1. Ca$_{4}$Al$_{6}$NiIr$_{3}$ in C2/c, #15: ML-r²SCAN (remark: without LO-TO splitting) maximum zone-center phonon frequency (no LO-TO splitting) 375 1/cm
2. C$_{10}$H$_{7}$F$_{2}$N$_{3}$O in P$\bar{1}$, #2: ML-r2SCAN+rVV10 (remark: without LO-TO splitting) maximum zone-center phonon frequency (no LO-TO splitting) 3242 1/cm
3. thulium(III) oxide (Tm$_{2}$O$_{3}$) in R$\bar{3}$, #148: ML-r²SCAN (remark: without LO-TO splitting) maximum zone-center phonon frequency (no LO-TO splitting) 615 1/cm
4. CoYF$_{6}$ in R$\bar{3}$, #148: ML-r2SCAN+U (remark: without LO-TO splitting) maximum zone-center phonon frequency (no LO-TO splitting) 614 1/cm
5. TiGe$_{2}$O$_{6}$ in Pnnm, #58: ML-r²SCAN (remark: without LO-TO splitting) maximum zone-center phonon frequency (no LO-TO splitting) 827 1/cm
6. CuCdCr$_{4}$Se$_{8}$ in F$\bar{4}$3m, #216: ML-r²SCAN (remark: without LO-TO splitting) maximum zone-center phonon frequency (no LO-TO splitting) 278 1/cm
7. BaLaPrTi3O10 in Cmcm: ML-r²SCAN (remark: without LO-TO splitting) maximum zone-center phonon frequency (no LO-TO splitting) 844 1/cm
8. Y$_{4}$TiF$_{16}$ in P$\bar{1}$, #2: ML-r2SCAN+rVV10 (remark: without LO-TO splitting) maximum zone-center phonon frequency (no LO-TO splitting) 642 1/cm
9. Tl$_{2}$TiO$_{5}$ in Pnma, #62: ML-r²SCAN (remark: without LO-TO splitting) maximum zone-center phonon frequency (no LO-TO splitting) 775 1/cm
10. high-pressure cesium pentaborate: ML-r²SCAN (remark: without LO-TO splitting) maximum zone-center phonon frequency (no LO-TO splitting) 1539 1/cm
11. Bi2ZnO3(SO4) in Pmn21: ML-r2SCAN+U+rVV10 (remark: without LO-TO splitting) maximum zone-center phonon frequency (no LO-TO splitting) 1133 1/cm
12. H3AsO4 in P21/c: ML-r2SCAN+rVV10 (remark: without LO-TO splitting) maximum zone-center phonon frequency (no LO-TO splitting) 3469 1/cm
13. Zn$_{10}$Cd$_{4}$SnTe$_{16}$ in Imm2, #44: ML-r2SCAN+rVV10 (remark: without LO-TO splitting) maximum zone-center phonon frequency (no LO-TO splitting) 201 1/cm
14. BaPbS2 in R-3m: ML-r2SCAN+rVV10 (remark: without LO-TO splitting) maximum zone-center phonon frequency (no LO-TO splitting) 222 1/cm
15. CuIr$_{2}$S$_{4}$ in Fd$\bar{3}$m, #227: ML-r²SCAN (remark: without LO-TO splitting) maximum zone-center phonon frequency (no LO-TO splitting) 403 1/cm
16. BaVO$_{3}$ in Cm, #8: ML-r2SCAN+U (remark: without LO-TO splitting) maximum zone-center phonon frequency (no LO-TO splitting) 709 1/cm
17. cesium magnesium bromide in P6_3/mmc, #194: ML-r2SCAN+U+rVV10 (remark: without LO-TO splitting) maximum zone-center phonon frequency (no LO-TO splitting) 314 1/cm
18. C2H7AgN6O in P21/c: ML-r²SCAN (remark: without LO-TO splitting) maximum zone-center phonon frequency (no LO-TO splitting) 3527 1/cm
19. Ca$_{2}$(Se$_{2}$O$_{5}$)(SeO$_{3}$) in P$\bar{1}$, #2: ML-r²SCAN (remark: without LO-TO splitting) maximum zone-center phonon frequency (no LO-TO splitting) 888 1/cm
20. Ag$_{2}$MgSnSe$_{4}$ in I$\bar{4}$, #82: ML-r2SCAN+rVV10 (remark: without LO-TO splitting) maximum zone-center phonon frequency (no LO-TO splitting) 286 1/cm
21. Cu2GeO3Cl2 in I4/m: ML-r²SCAN (remark: without LO-TO splitting) maximum zone-center phonon frequency (no LO-TO splitting) 781 1/cm
22. HfRh$_{4}$Ga$_{3}$ in Fmm2, #42: ML-r²SCAN (remark: without LO-TO splitting) maximum zone-center phonon frequency (no LO-TO splitting) 259 1/cm
23. SrAsP in Pm: ML-r²SCAN (remark: without LO-TO splitting) maximum zone-center phonon frequency (no LO-TO splitting) 374 1/cm
24. Zr$_{3}$TiMo$_{2}$O$_{14}$ in Pbcn, #60: ML-r²SCAN (remark: without LO-TO splitting) maximum zone-center phonon frequency (no LO-TO splitting) 990 1/cm